All values below are estimates from a machine-learned model of what the named method would give, not calculations or measurements. Some random noise has been added.

For a film of Au(111) on TiO2-terminated SrTiO<sub>3</sub>(001) with an amount of Al equivalent to 1/2 ML at the interface (remark: this method failed a lab check: a work of adhesion's change between two substrates), the interfacial work of separation at the estimated r²SCAN+rVV10 level of theory is 2.2 J/m².
Estimated DFT (r2SCAN) work of separation for Pd(001) on YOF(0001) with 1/3 ML of C where the two meet (remark: not checked against measurements): 0.4 J/m².
In estimated r²SCAN+rVV10, the work of separation (relaxed separated slabs minus the joined interface, per unit area, with the impurity on its preferred side) associated with the Ru(0001)/baddeleyite-type HfO<sub>2</sub>(001) stack with S at 10.1 atoms per nm² between the layers (remark: this method failed a lab check: a work of adhesion's change between two substrates) is 0.57 J/m².
According to estimated r²SCAN+rVV10, the relaxed work of separation (cost per unit area of detaching the film, with the impurity on the more favourable face) for the Au(111)/BaWO<sub>4</sub>(001) junction incorporating S at a dose of 9.5e14 cm^-2 (remark: this method failed a lab check: a work of adhesion's change between two substrates) equals 0.4 J/m².
We report the estimated r²SCAN+rVV10 relaxed adhesion energy (work per area to split the interface, minimized over which surface keeps the impurity) for the AgMg(110)/CoSi<sub>2</sub>(111) interface with 11.5 atoms/nm² of B (remark: this method has passed no lab check, and failed one on pairs that react) as 2.4 J/m².
Method: estimated r²SCAN+rVV10; property: relaxed work of separation (cost per unit area of detaching the film, with the impurity on the more favourable face); structure: an overlayer of Al(111) on MgB-terminated MgB<sub>2</sub>(10-14) with Cl at 12.6 atoms per nm² at the buried interface (remark: this method has passed no lab check, and failed one on pairs that react); value: 1.7 J/m².
The table lists the estimated r²SCAN+rVV10 work of separation (relaxed separated slabs minus the joined interface, per unit area, with the impurity on its preferred side) for Ni(001) on RuO<sub>2</sub>(100) with a sheet density of 7.2e14 C atoms per cm² where the two meet (remark: this method has passed no lab check, and failed one on pairs that react) as 1.8 J/m².
Entry for Cr(110) on baddeleyite-type ZrO<sub>2</sub>(111) with 1.2e15 atoms/cm² of O where the two meet (remark: not checked against measurements): estimated DFT (r2SCAN) relaxed separation work (lower of the values for leaving the impurity on the film or on the substrate) = 0.8 J/m².
The short answer is that the estimated DFT (r2SCAN) work of adhesion (energy per area to part the interface into relaxed surfaces, leaving the impurity where the energy is lower) for MoB<sub>2</sub>(10-14) covered first with Mg impurities at 5.3e14 cm⁻² and then with RuAl(110) (remark: not checked against measurements) is 1.78 J/m².
Turning to Sn(100) on ZrSiO<sub>4</sub>(101) with O at 7.4 atoms per nm² trapped beneath the film (remark: not checked against measurements), the estimated DFT (r2SCAN) film-substrate work of separation (including relaxation, with the impurity remaining on the surface where it is more stable) amounts to 1.30 J/m².
When the Ca(111)/ScB<sub>2</sub>(10-11) interface after the addition of Mg at 7.2 atoms per nm² (remark: not checked against measurements) is treated with estimated DFT (r2SCAN), the relaxed separation work is 1.0 J/m².
Result for the Au(001)/YF<sub>3</sub>(111) boundary decorated with C at 0.80 monolayer coverage (remark: this method failed a lab check: a work of adhesion's change between two substrates), estimated r²SCAN+rVV10 level, relaxed film-substrate work of separation: about 0.4 J/m².
